In place of calculations or measurements, all entries below give a machine-learned model's estimate of what the named method would yield. Some random noise has been added.

The estimated HSE prediction for the incremental interstitial binding energy of a vacant site bordered by three Sn in substitutional positions in diamond cubic elemental silicon after capturing interstitial iron (remark: all defects neutral) is about 2.12 eV.
System: the ruthenium-zinc pair (Ru$_{i}$–Zn$_{i}$) in germanium; functional: estimated HSE; binding energy E$_{b}$ (positive if bound) for neutral pair from neutral constituents: 1.47 eV.
When the Alᵢ-C_Si associate in zinc-blende SiGe (F4̄3m, alloy with ordered site occupancy) is treated with estimated HSE, the binding energy (neutral pair from neutral constituents, positive means attraction) is 1.1 eV.
Turning to a monovacancy with four In substituted in its first shell in diamond-cubic Ge (Fd-3m, no. 227) after capturing the S_i defect (remark: all defects neutral), the estimated HSE stepwise interstitial binding energy amounts to 4.4 eV.
The estimated HSE value of the pair binding energy (neutral defects, energy released on pairing) for Al on Si's site next to interstitial S in diamond cubic Si (Fd-3m) is 0.54 eV.
Estimated HSE binding energy for neutral pair from neutral constituents (isolated defects minus complex) for Mg on Ge's site next to Y on Ge's site in diamond-cubic Ge (Fd-3m): 2.30 eV.
With the estimated HSE functional, the binding energy (isolated defects minus complex) for neutral pair from neutral constituents for an As–Mg defect pair (As_Ge–Mg_Ge) in zinc-blende Si0.5Ge0.5 (F-43m, #216, modeled as an ordered alloy) works out to 1.52 eV.
This section concerns the complex formed by a substitutional Re impurity at the Si site and a substitutional Se impurity at the Ge site in zinc-blende Si₀.₅Ge₀.₅ (F4̄3m, #216, chemically ordered alloy), whose complex binding energy for neutral pair from neutral constituents (positive means attraction) in estimated HSE is about 1.8 eV.
Estimated HSE pairing energy (neutral defects, energy cost of separating the pair) for the Nb_Ge–B_Si complex in zincblende Si0.5Ge0.5 (No. 216, alloy in an ordered configuration): about 1.7 eV.
For a vacancy whose nearest neighbours include one P and three N in Ge, the overall cluster binding energy (all species neutral, positive when more stable than the fully separated parts) at the estimated HSE level of theory is 6.7 eV.
The binding energy Eb for neutral pair from neutral constituents (positive if bound) obtained with estimated HSE for a complex of gallium replacing silicon and copper replacing germanium in zinc-blende Si0.5Ge0.5 (atomically ordered alloy) is about 0.49 eV.
